Surrogate-model predictions

{"formula": "TiSi2 (021) [Cmcm] on a MoSi2 (001) substrate", "xc": "ML-r2SCAN+rVV10", "separation work [J m-2]": 2.51}